Machine-learning estimates, not calculations

Fddd TiSi2(001) on Fm-3m Na2S(111) by surrogate r2SCAN+rVV10 (remark: this method failed a lab check: work of separation) -> W_sep 0.85 J/m^2
Pm-3m YB6(110) on Fm-3m KBr(110) by surrogate r2SCAN+rVV10 (remark: this method failed a lab check: work of separation) -> W_sep 0.58 J/m^2
Hf2Si(001) [I4/mcm] on Mg2Ge(110) [Fm-3m] by surrogate r2SCAN+rVV10 (remark: this method failed a lab check: work of separation) -> W_sep 2.37 J/m^2
K2PdCl4(100) [P4/mmm] on ZnSe(111)B [F-43m] by surrogate r2SCAN+rVV10 -> W_sep 0.47 J/m^2
Cu(100) [Fm-3m] on Cu2ZnGeS4(001) [I-42m] by surrogate r2SCAN+rVV10 (remark: this method failed a lab check: work of separation) -> W_sep 1.25 J/m^2
Nb3Se4(10-10) [P63/m] on MgGeN2(100) [Pna21] by surrogate r2SCAN+rVV10 (remark: this method failed a lab check: work of separation) -> W_sep 1.84 J/m^2
Pt2Si(100) [I4/mmm] on TaN(100) [Fm-3m] by surrogate r2SCAN+rVV10 -> W_sep 2.56 J/m^2
Co(110) [Fm-3m] on Ta2Ni(110) [I4/mcm] by surrogate r2SCAN+rVV10 -> W_sep 5.24 J/m^2